Surrogate-model predictions

Q: What does estimated HSE06 give for Ga on Hf's site next to Ta on Zr's site in HfZrO4 in Pc (an ordered alloy)?
A: The binding energy (Fermi level at the conduction band's bottom) is -0.74 eV.

Q: What does ML-HSE06 give for the first-neighbour pair formed by P at a site normally held by Zn and Sn occupying one Zn site in wurtzite ZnO?
A: The binding energy with pair and constituents neutral is 0.47 eV.

Q: What does ML-estimated HSE06 give for calcium at a boron site paired with a N_i interstitial in c-BAs?
A: The binding energy at E_F = the conduction band's bottom is -0.28 eV.

Task: estimate the estimated HSE06 result for B on Si's site next to interstitial vanadium (V, which isn't a vacancy) in Si2N2O in Cmc21.
Answer: complex binding energy (energy cost of separating the pair) for (B$_\text{Si}$–vanadium$_\text{i}$) (q = 0) from B$_\text{Si}$ (q = -1) + vanadium$_\text{i}$ (q = +1) 1.61 eV

Q: What does estimated HSE06 give for Al substituting for Hf in the first coordination shell of one Na atom in place of a host Hf atom in zircon-type HfSiO4?
A: The binding energy for Al_Hf(0) + Na_Hf(-1) → Al_Hf–Na_Hf(-1) is 1.09 eV.

Task: estimate the ML-HSE06 result for Si on the S sublattice and the Ge_Mo substitutional defect side by side in 2H-MoS2 in P63/mmc.
Answer: binding energy with pair and constituents neutral 0.87 eV

Q: What does ML-predicted HSE06 give for a nearest-neighbor pair of substitutional P on the Si sublattice and substitutional Ge on the Si sublattice in diamond cubic Si?
A: The binding energy when E_F lies at the conduction band's bottom is -0.01 eV.

Task: estimate the ML-predicted HSE06 result for Te substituting for O and C on the Si sublattice on neighbouring sites in quartz (SiO2) in P3221.
Answer: binding energy (positive if they attract) (C_Si(-2) + Te_O(0) → C_Si–Te_O(-2)) 2.9 eV

Q: What does ML-predicted HSE06 give for substitutional lithium on the zinc sublattice paired with yttrium replacing a zinc atom in InGaZnO4 in P2/m (an ordered alloy)?
A: The E_B (neutral) is 2.9 eV.

Q: What does ML-predicted HSE06 give for the Al_Ti-S_O complex in antiferrodistortive SrTiO3?
A: The association energy for Al_Ti(-1) + S_O(+4) → Al_Ti–S_O(+3) is 0.92 eV.

Q: What does ML-predicted HSE06 give for the V_O-Na_i complex in quartz-type GeO2?
A: The binding energy of the neutral pair is 0.56 eV.

Q: What does ML-estimated HSE06 give for the Al_Si substitutional defect immediately neighbouring the La_Si substitutional defect in β-Si3N4?
A: The pair binding energy for a Fermi level at mid-gap is -0.66 eV.

Q: What does ML-predicted HSE06 give for a nearest-neighbor pair of a H_i interstitial and phosphorus on the arsenic site in zinc-blende GaAs?
A: The binding energy (positive if they attract) (Fermi level at the valence band's top) is 0.42 eV.

Q: What does estimated HSE06 give for the nearest-neighbour configuration of one Cl atom in an interstitial position and a single H interstitial in β-Ga2O3?
A: The reaction energy gain for Cl_i(-1) + H_i(+1) → Cl_i–H_i(0) is 1.05 eV.

Q: What does surrogate HSE06 give for the Ni_Ge-W_Si pair in SiGe, ordered as zinc blende (the real alloy is random)?
A: The binding energy (Fermi level at the valence band's top) is 0.66 eV.

Q: What does ML-predicted HSE06 give for the La-on-Al substitution and a single Sb atom replacing Al side by side in α-Al2O3?
A: The complex binding energy, La_Al(0) + Sb_Al(0) → La_Al–Sb_Al(0) is 0.33 eV.